{"compound": "amorphous Y2O3/Ge interface", "method": "ML-r2SCAN with hybrid band edges", "remark": "a learned potential made the glass; this method failed a lab check", "electron injection barrier [eV]": 2.40}
{"compound": "CaIr2P2", "space_group": "P3221", "system": "(20-21) surface, from the bulk band edges", "method": "ML-r2SCAN meta-GGA", "E_vac − E_VBM [eV]": 4.39}
{"compound": "Ca4SrP8", "space_group": "C2/m, #12", "system": "(10-1) surface", "method": "ML-r2SCAN meta-GGA", "hydrogen adsorption energy calculated with the r²SCAN functional [eV]": 0.14}
{"compound": "CrB6H16", "space_group": "P-1, #2", "system": "(01-1) surface", "method": "ML-r2SCAN+rVV10", "E_vac − E_VBM [eV]": 4.71}
{"compound": "TaAs2S2", "space_group": "R-3m", "method": "ML-r2SCAN+rVV10", "shear modulus [GPa]": 22.4}
{"compound": "In2Ba3As4", "space_group": "C2/c, #15", "method": "ML-r2SCAN+rVV10", "remark": "without LO-TO splitting", "ω_max(Γ) [1/cm]": 210}
{"compound": "CaLaAg2", "space_group": "P4/mmm", "system": "neutral Ag vacancy, Ag-rich", "method": "ML-r2SCAN meta-GGA", "formation energy [eV]": 0.91}
{"compound": "Zr5TiC5", "space_group": "C2/m, #12", "system": "(310) surface", "method": "ML-r2SCAN meta-GGA", "specific surface energy [J/m^2]": 1.78}